ML-r²SCAN predicts that monoclinic InAsSiP<sub>3</sub> (space group No. 8) (at 300 K) has a median free path (heat carriers) of 116 nm.

ML-r²SCAN gives cubic AuRb (space group No. 221) (at 300 K) a median free path (heat carriers) of 6 nm.

ML-r2SCAN+U gives ZnMnRu2O6 (space group R3) (at 300 K) a median free path (heat carriers) of 43 nm.

ML-r²SCAN predicts that orthorhombic NbGaO<sub>4</sub> (space group No. 30) (at 300 K) has a median free path (heat carriers) of 18 nm.